| crystal | space group | system | theory | remark | result |
|---|---|---|---|---|---|
| hexagonal Zr(0001)/cubic CdTe(110) contact, lattice match 2 | - | - | ML-r2SCAN+rVV10 with HSE06 band edges | this method failed a lab check | n-SBH -0.1 eV |
| Cr | Im-3m | dilute Au solute | ML-r2SCAN | - | enthalpy of solution from the pure element 1.0 eV |
| CuAu(101) on LaScO3(010) (orthorhombic perovskite structure) | - | - | ML-r2SCAN+rVV10 | this method failed a lab check | interface separation energy 1.2 J/m² |
| fcc Pt(100)/orthorhombic YF3(010) contact | - | - | ML-r2SCAN+rVV10 with HSE06 band edges | this method failed a lab check | n-SBH 4.6 eV |
| Na5SmSi4GeO14 | P1, no. 1 | - | ML-r2SCAN | - | K0 70 GPa |
| Na10O3Br4 | P31m, no. 157 | - | ML-r2SCAN | - | G 14 GPa |
| Ca2YBiO6 | Pmmm, no. 47 | - | ML-r2SCAN | without LO-TO splitting | highest phonon wavenumber at q = 0 (without LO–TO splitting) 659 1/cm |
| C16H10N2ORu | P-1 | - | ML-r2SCAN+rVV10 | - | mh* 13 m₀ |
| AlP0.625As0.375/GaP0.375As0.625 heterostructure (substrate: GaAs(001)) | - | - | ML-HSE06 with spin–orbit coupling | this method failed a lab check | valence band step from GaAs0.625P0.375 to AlAs0.375P0.625 -0.7 eV |
| HfCuRhGa | F-43m | - | ML-HSE06 | - | estimated bandgap 0.0 eV |
| Sn | R-3m | dilute Mn solute | ML-r2SCAN+rVV10 | - | enthalpy of solution from the pure element 1.0 eV |
| cubic ScPd3(100) on cubic PbS(111) | - | - | ML-r2SCAN+rVV10 | this method failed a lab check | work of separation per unit area 1.5 J/m² |